1. Sm3AlO6 [Cmc21]: ML-r2SCAN+rVV10 (remark: without LO-TO splitting) ω_max(Γ) 750 cm^-1
2. Ba7Pd(BO3)6 [#148]: ML-DFT-r2SCAN (remark: without LO-TO splitting) ω_max(Γ) 1328 cm^-1
3. Sr6MgFe2WO14 [#85]: ML-r2SCAN+U (remark: without LO-TO splitting) ω_max(Γ) 792 cm^-1
4. V2Cu4SO11 [#4]: ML-r2SCAN+U (remark: without LO-TO splitting) ω_max(Γ) 1113 cm^-1
5. Sr3BN3 [P63/m]: ML-DFT-r2SCAN (remark: without LO-TO splitting) ω_max(Γ) 1097 cm^-1
6. K2Bi2O(BO3)2 [#150]: ML-r2SCAN+U (remark: without LO-TO splitting) ω_max(Γ) 1327 cm^-1
7. Ba2MnF6 [#139]: ML-r2SCAN+U (remark: without LO-TO splitting) ω_max(Γ) 451 cm^-1
8. Ti6NbN5 [#193]: ML-DFT-r2SCAN (remark: without LO-TO splitting) ω_max(Γ) 634 cm^-1
9. Ba2Y4MnAl3N9 [#164]: ML-DFT-r2SCAN (remark: without LO-TO splitting) ω_max(Γ) 739 cm^-1
10. Hg4Ge2Se2S5 [#99]: ML-r2SCAN+rVV10 (remark: without LO-TO splitting) ω_max(Γ) 390 cm^-1
11. Ti5NbFeO12 [#102]: ML-r2SCAN+U (remark: without LO-TO splitting) ω_max(Γ) 766 cm^-1
12. LaSc3V6O21 [#176]: ML-DFT-r2SCAN (remark: without LO-TO splitting) ω_max(Γ) 1014 cm^-1
13. Ba5Ge3Ru2O15 [#2]: ML-DFT-PBEsol (remark: without LO-TO splitting) ω_max(Γ) 814 cm^-1
14. HgBaSe2 [Pna21]: ML-DFT-r2SCAN (remark: without LO-TO splitting) ω_max(Γ) 195 cm^-1
15. MnGeRhO6 [#163]: ML-r2SCAN+U (remark: without LO-TO splitting) ω_max(Γ) 688 cm^-1
16. BaTeS3 [#160]: ML-DFT-r2SCAN (remark: without LO-TO splitting) ω_max(Γ) 333 cm^-1
17. LiHF2 [#140]: ML-DFT-r2SCAN (remark: without LO-TO splitting) ω_max(Γ) 1456 cm^-1
18. Cs2MgSe2 [Pbam]: ML-r2SCAN+rVV10 (remark: without LO-TO splitting) ω_max(Γ) 326 cm^-1
19. Ca4Pd3Pt3O16 [#1]: ML-DFT-r2SCAN (remark: without LO-TO splitting) ω_max(Γ) 660 cm^-1
20. Nd7MnSn14B7O51 [#4]: ML-DFT-r2SCAN (remark: without LO-TO splitting) ω_max(Γ) 1137 cm^-1
21. NiInS2 [#24]: ML-DFT-r2SCAN (remark: without LO-TO splitting) ω_max(Γ) 344 cm^-1
22. Mg2RuO4 [#141]: ML-r2SCAN+U (remark: without LO-TO splitting) ω_max(Γ) 697 cm^-1
23. CaMnCu2Ge4Te4S4 [P-1]: ML-DFT-r2SCAN (remark: without LO-TO splitting) ω_max(Γ) 331 cm^-1
24. In2SnO5 [I41/amd]: ML-DFT-r2SCAN (remark: without LO-TO splitting) ω_max(Γ) 782 cm^-1
25. Sr2HfSn2O8 [#166]: ML-r2SCAN+rVV10 (remark: without LO-TO splitting) ω_max(Γ) 722 cm^-1
26. TlAg2NiF8 [#10]: ML-r2SCAN+U (remark: without LO-TO splitting) ω_max(Γ) 474 cm^-1
27. GdNiO(AsO4) [#2]: ML-r2SCAN+U (remark: without LO-TO splitting) ω_max(Γ) 864 cm^-1
28. Mg7Be8InS16 [#81]: ML-r2SCANh (remark: without LO-TO splitting) ω_max(Γ) 575 cm^-1
29. Ge7TiO16 [#119]: ML-DFT-r2SCAN (remark: without LO-TO splitting) ω_max(Γ) 919 cm^-1
30. YCuSeS [#187]: ML-r2SCAN+rVV10 (remark: without LO-TO splitting) ω_max(Γ) 313 cm^-1
31. Rb2Ta3S6 [#36]: ML-DFT-r2SCAN (remark: without LO-TO splitting) ω_max(Γ) 397 cm^-1
32. Ba2HoPO6 [Fm-3m]: ML-DFT-r2SCAN (remark: without LO-TO splitting) ω_max(Γ) 803 cm^-1